{"formula": "Mg0.8Ga0.2O1.1 gate dielectric on 4H-SiC", "xc": "ML-r2SCAN with hybrid band edges", "remark": "a learned potential made the glass; this method failed a lab check", "electron barrier [eV]": -0.40}
{"formula": "Nb0.7Tm0.3O2.2 gate dielectric on InGaAs2", "xc": "ML-r2SCAN with hybrid band edges", "remark": "a learned potential made the glass; this method failed a lab check; 4f levels left out", "electron barrier [eV]": 1.72}
{"formula": "As2O5 gate dielectric on 4H-SiC", "xc": "ML-r2SCAN with hybrid band edges", "remark": "a learned potential made the glass; this method failed a lab check", "electron barrier [eV]": 0.67}
{"formula": "Si0.8Zn0.2O1.8 gate dielectric on Ge", "xc": "ML-r2SCAN with hybrid band edges", "remark": "a learned potential made the glass; this method failed a lab check", "electron barrier [eV]": 3.45}
{"formula": "Ga0.7Si0.3ON0.43 gate dielectric on GaN", "xc": "ML-r2SCAN with hybrid band edges", "remark": "a learned potential made the glass; this method failed a lab check", "electron barrier [eV]": 1.05}
{"formula": "P0.8Ti0.2S2.4 gate dielectric on 4H-SiC", "xc": "ML-r2SCAN with hybrid band edges", "remark": "a learned potential made the glass; this method failed a lab check", "electron barrier [eV]": 1.41}
{"formula": "Ga0.5Be0.5O0.91N0.23 gate dielectric on InAlAs2", "xc": "ML-r2SCAN with hybrid band edges", "remark": "a learned potential made the glass; this method failed a lab check", "electron barrier [eV]": 0.73}
{"formula": "Al0.9Nb0.1O1.6 gate dielectric on SiGe", "xc": "ML-r2SCAN with hybrid band edges", "remark": "a learned potential made the glass; this method failed a lab check", "electron barrier [eV]": 1.70}
{"formula": "Er2Mg2O5 gate dielectric on 1L MoSe2", "xc": "ML-r2SCAN with hybrid band edges", "remark": "a learned potential made the glass; this method failed a lab check; 4f levels left out", "electron barrier [eV]": 2.80}
{"formula": "Al0.7Zr0.3O1.2N0.3 gate dielectric on GaN", "xc": "ML-r2SCAN with hybrid band edges", "remark": "a learned potential made the glass; this method failed a lab check", "electron barrier [eV]": 1.70}
{"formula": "Zr0.6Pr0.4O1.8 gate dielectric on 1L MoS2", "xc": "ML-r2SCAN with hybrid band edges", "remark": "a learned potential made the glass; this method failed a lab check; 4f levels left out", "electron barrier [eV]": 3.02}
{"formula": "amorphous Tm0.9In0.1O1.5 on Ge", "xc": "ML-r2SCAN with hybrid band edges", "remark": "a learned potential made the glass; this method failed a lab check; 4f levels left out", "electron barrier [eV]": 2.15}
{"formula": "B0.6Hf0.4O1.24N0.31 gate dielectric on 4H-SiC", "xc": "ML-r2SCAN with hybrid band edges", "remark": "a learned potential made the glass; this method failed a lab check", "electron barrier [eV]": 1.48}
{"formula": "amorphous TbPO4 on GaSb", "xc": "ML-r2SCAN with hybrid band edges", "remark": "a learned potential made the glass; this method failed a lab check; 4f levels left out", "electron barrier [eV]": 3.48}
{"formula": "Be0.5As0.5O1.07N0.46 gate dielectric on Si", "xc": "ML-r2SCAN with hybrid band edges", "remark": "a learned potential made the glass; this method failed a lab check", "electron barrier [eV]": 1.27}
{"formula": "Hf0.6Sc0.4O1.31N0.33 gate dielectric on GaN", "xc": "ML-r2SCAN with hybrid band edges", "remark": "a learned potential made the glass; this method failed a lab check", "electron barrier [eV]": 1.29}
{"formula": "La0.7Ga0.3O1.5 gate dielectric on 4H-SiC", "xc": "ML-r2SCAN with hybrid band edges", "remark": "a learned potential made the glass; this method failed a lab check", "electron barrier [eV]": 0.18}
{"formula": "Al0.8Dy0.2O1.5 gate dielectric on 1L MoS2", "xc": "ML-r2SCAN with hybrid band edges", "remark": "a learned potential made the glass; this method failed a lab check; 4f levels left out", "electron barrier [eV]": 2.61}
{"formula": "Sm0.8B0.2S0.91N0.39 gate dielectric on GaN", "xc": "ML-r2SCAN with hybrid band edges", "remark": "a learned potential made the glass; this method failed a lab check; 4f levels left out", "electron barrier [eV]": 0.82}
{"formula": "Hf0.8Sr0.2O1.8 gate dielectric on Si", "xc": "ML-r2SCAN with hybrid band edges", "remark": "a learned potential made the glass; this method failed a lab check", "electron barrier [eV]": 1.63}
{"formula": "TixSi1−xO2 (x = 0.6) gate dielectric on 1L WSe2", "xc": "ML-r2SCAN with hybrid band edges", "remark": "a learned potential made the glass; this method failed a lab check", "electron barrier [eV]": 0.18}
{"formula": "Si0.8Tm0.2O1.9 gate dielectric on InGaAs2", "xc": "ML-r2SCAN with hybrid band edges", "remark": "a learned potential made the glass; this method failed a lab check; 4f levels left out", "electron barrier [eV]": 4.21}
{"formula": "Sc0.7Nb0.3O1.8 gate dielectric on 4H-SiC", "xc": "ML-r2SCAN with hybrid band edges", "remark": "a learned potential made the glass; this method failed a lab check", "electron barrier [eV]": 0.02}
{"formula": "Ho0.9Ca0.1O1.45 gate dielectric on GaN", "xc": "ML-r2SCAN with hybrid band edges", "remark": "a learned potential made the glass; this method failed a lab check; 4f levels left out", "electron barrier [eV]": 1.29}
{"formula": "ZrxGe1−xO2 (x = 0.9) gate dielectric on 1L WSe2", "xc": "ML-r2SCAN with hybrid band edges", "remark": "a learned potential made the glass; this method failed a lab check", "electron barrier [eV]": 1.03}
{"formula": "Mg2Sc2O5 gate dielectric on 4H-SiC", "xc": "ML-r2SCAN with hybrid band edges", "remark": "a learned potential made the glass; this method failed a lab check", "electron barrier [eV]": 0.46}
{"formula": "Hf0.5Mg0.5O0.91N0.39 gate dielectric on 1L WS2", "xc": "ML-r2SCAN with hybrid band edges", "remark": "a learned potential made the glass; this method failed a lab check", "electron barrier [eV]": 2.26}
{"formula": "amorphous Ga1O1.09N0.27 on In2AsP", "xc": "ML-r2SCAN with hybrid band edges", "remark": "a learned potential made the glass; this method failed a lab check", "electron barrier [eV]": 0.78}
{"formula": "Hf2Ta2O9 gate dielectric on SiGe", "xc": "ML-r2SCAN with hybrid band edges", "remark": "a learned potential made the glass; this method failed a lab check", "electron barrier [eV]": 1.38}
{"formula": "Hf0.9In0.1O1.95 gate dielectric on Ga2AsP", "xc": "ML-r2SCAN with hybrid band edges", "remark": "a learned potential made the glass; this method failed a lab check", "electron barrier [eV]": 1.22}
{"formula": "Ga0.9Sc0.1O1.29N0.14 gate dielectric on 4H-SiC", "xc": "ML-r2SCAN with hybrid band edges", "remark": "a learned potential made the glass; this method failed a lab check", "electron barrier [eV]": -0.90}
{"formula": "Al0.7Si0.3O1.2N0.3 gate dielectric on Ge", "xc": "ML-r2SCAN with hybrid band edges, after melting in r2SCAN", "remark": "this method failed a lab check", "electron barrier [eV]": 2.98}